Machine-learning estimates, not calculations

Compound & Method & Remark & Work of separation [J/m²] \\
\hline
film of Ti2O3(11-20) on CaTe(100) & estimated r2SCAN+rVV10 & this method failed a lab check: work of separation & 1.06 \\
Pnma BaBr2(001) on Fm-3m Mg2Sn(111) & estimated r2SCAN+rVV10 & - & 0.67 \\
film of Pb(100) on PdHg(101) & estimated r2SCAN+rVV10 & - & 1.51 \\
Pnma Ir2Si(100) on Pm-3m Cu3Au(110) & estimated r2SCAN+rVV10 & - & 4.09 \\
film of Nb3Al2C(110) on KHoS2(0001) & estimated r2SCAN+rVV10 & this method failed a lab check: work of separation & 0.71 \\
film of CdF2(111) on ScAl3C3(0001) & estimated r2SCAN+rVV10 & - & 1.73 \\
Cmcm ZrGe2(010) on Amm2 BaTiO3(010) & estimated r2SCAN+rVV10 & this method failed a lab check: work of separation & 1.58 \\
film of NbAs(101) on MgPd(110) & estimated r2SCAN+rVV10 & - & 2.26 \\
film of RbCaF3(110) on BaZnOS(110) & estimated r2SCAN+rVV10 & - & 0.85 \\
film of Ra(110) on CaPtO3(110) & estimated r2SCAN+rVV10 & this method failed a lab check: work of separation & 3.74 \\
I4/mmm TiAl3(001) on I4/mmm NbPd3(001) & estimated r2SCAN+rVV10 & - & 5.28 \\
film of Zr2Se(100) on Ti5Si3(10-11) & estimated r2SCAN+rVV10 & - & 2.43 \\